Estimated by a model fitted to DFT

cubic CuI(110) grown on rhombohedral RbNdSe$_2$(10-14) / estimated r2SCAN+rVV10 / separation work 0.4 J m-2
CuPd(110) on a KMgF$_3$(110) substrate / estimated r2SCAN+rVV10 (remark: this method failed a lab check: a work of adhesion's change between two substrates) / ideal work of separation (W$_{sep}$) 0.53 J m-2
hexagonal Li$_3$As(10-10) grown on cubic SrCl$_2$(111) / estimated r2SCAN+rVV10 / separation work 0.32 J m-2
hexagonal TaS$_2$(0001) grown on tetragonal Rb$_2$HgO$_2$(001) / estimated r2SCAN+rVV10 (remark: this method failed a lab check: work of separation) / separation work 0.4 J m-2
P-4m2 AlInP2(112) [zincblende (110)] on Cmc21 HfGeTe4(010) / estimated r2SCAN+rVV10 / separation work 0.37 J m-2
Fm-3m TaC(100) on P43212 ZnP2(001) / estimated r2SCAN+rVV10 (remark: this method failed a lab check: work of separation) / separation work 0.92 J m-2
orthorhombic BaAg$_2$(011) grown on bcc Li(110) / estimated r2SCAN+rVV10 / separation work 0.96 J m-2
hexagonal Re(10-11) grown on tetragonal W$_5$Si$_3$(100) / estimated r2SCAN+rVV10 / separation work 3.79 J m-2
orthorhombic SrSn(010) grown on orthorhombic Si$_2$N$_2$O(100) / estimated r2SCAN+rVV10 (remark: this method failed a lab check: work of separation) / separation work 2.1 J m-2
hexagonal Ta$_2$GaC(0001) grown on tetragonal ZrAl$_3$(001) / estimated r2SCAN+rVV10 / separation work 4.28 J m-2
rhombohedral Bi(0001) grown on tetragonal La$_2$O$_2$Te(103) / estimated r2SCAN+rVV10 (remark: this method failed a lab check: work of separation) / separation work 0.45 J m-2
cubic AlAs(100) grown on tetragonal InGaAs$_2$(001) [zincblende (100)] / estimated r2SCAN+rVV10 / separation work 1.73 J m-2
hexagonal Ti(0001) grown on vacancy-ordered double perovskite Cs$_2$ZrCl$_6$(100) / estimated r2SCAN+rVV10 (remark: this method failed a lab check: work of separation) / separation work 0.35 J m-2
V(110) on a Ta-ended tungsten carbide-type TaN(10−12) substrate / estimated r2SCAN+rVV10 (remark: this method has passed no lab check, and failed one on pairs that react) / ideal work of separation (W$_{sep}$) 4.3 J m-2
I41/amd Sn(100) on Pnma SrHfO3(001) / estimated r2SCAN+rVV10 (remark: this method failed a lab check: work of separation) / separation work 0.82 J m-2
Pm-3m Pd3Sn(110) on R32 Ni3Se2(10-11) / estimated r2SCAN+rVV10 / separation work 1.94 J m-2